formula & symmetry & case & theory & surface formation energy [J/m²] \\
\hline
PrZr & Cmmm & (110) surface & ML-r2SCAN & 1.04 \\
TiZn2PbO6 & C2/c & (11-1) surface & ML-r2SCAN & 0.92 \\
Cs11Y2Se2Br13 & P6_3/mcm & (11-22) surface & ML-r2SCAN+rVV10 & 0.25 \\
Ra3MgSi2O8 & P2_1/c & (101) surface & ML-r2SCAN & 0.77 \\
Ni10GeBi6 & P-31m & (2-1-12) surface & ML-r2SCAN & 0.55 \\
YPd4AlCd & Cmmm & (110) surface & ML-LDA & 1.52 \\
Hf3P & I-4 & (100) surface & ML-r2SCAN & 2.19 \\
CsCl4F & C2/m & (100) surface & ML-r2SCAN+rVV10 & 0.17 \\
BeGeAsP & Cc & (010) surface & ML-r2SCAN & 1.02 \\
Mg9Ti10Hg3C11N2 & Pbcm & (010) surface & ML-r2SCAN+rVV10 & 0.81 \\
K2BiBrCl5 & I4_1/amd & (112) surface & ML-r2SCAN & 0.10 \\
Li3H2BiGa6O12 & C2/m & (31-4) surface & ML-r2SCAN & 0.75 \\